Surrogate-model predictions

cubic ZrRh3(110) deposited on cubic ZrW2(100)
functional: ML-predicted r2SCAN+rVV10
W_sep: 5.52 J/m2